Compound  Space group  System  Theory  Remark  CBM depth below vacuum [eV]
BaPuAs2  #189  (10-11) facet, from the bulk band edges  ML-HSE06  -  2.8
PdAlF6  R-3  (10-14) surface, from the bulk band edges  ML-r2SCAN+U  -  8.0
Be4SiO3N2  Cmc21  (110) surface, from the bulk band edges  ML-r²SCAN  -  0.6
Cu2Zn2NiH6  #62  (100) facet, from the bulk band edges  ML-HSE06  -  3.3
Sr3PbNb2O9  #164  (0001) facet, from the bulk band edges  ML-r2SCAN+U  -  1.3
Ag4MnSb2Se6  #13  (010) facet, from the bulk band edges  ML-HSE06  -  4.3
NaZnAsO4  #14  (010) facet, from the bulk band edges  ML-r²SCAN  -  3.6
TlBiPd9S14  #14  (10-4) facet, from the bulk band edges  ML-r2SCAN+rVV10  -  5.1
Rb3MgScF8  #25  (010) facet, from the bulk band edges  ML-HSE06  -  -0.7
Mg3V2O8  #12  (111) facet, from the bulk band edges  ML-HSE06  -  3.9
Ra2TmAlSe5  #36  (100) facet, from the bulk band edges  ML-r2SCAN+rVV10  4f levels left out  2.9
Zn2CoO3  #44  (100) facet, from the bulk band edges  ML-r²SCAN  -  4.5
Cd2OSe  #122  (101) facet, from the bulk band edges  ML-HSE06  -  5.5
Zr15IrO32  #1  (011) facet, from the bulk band edges  ML-HSE06  -  4.4
C4H14F2Zr2O10Cu2U2  P-1  (10-2) surface, from the bulk band edges  ML-HSE06  -  3.2
Ce2As2Se  #164  (0001) facet, from the bulk band edges  ML-r²SCAN  -  5.2
Be3V2O8  #64  (010) facet, from the bulk band edges  ML-r²SCAN  -  5.1
Y10S19  #86  (100) facet, from the bulk band edges  ML-HSE06  -  4.0
KHf2N3  #194  (10-11) facet, from the bulk band edges  ML-HSE06  -  0.9
La3SbO3  #12  (100) facet, from the bulk band edges  ML-HSE06  -  1.3
GaNbO4  #30  (010) facet, from the bulk band edges  ML-HSE06  -  4.1
Rb3Tl2Cl9  R-3c  (11-23) surface, from the bulk band edges  ML-HSE06  -  4.8
YLiZrS4  #74  (110) facet, from the bulk band edges  ML-r²SCAN  -  4.5
Ag2Cr2VS6  #12  (010) facet, from the bulk band edges  ML-HSE06  -  4.9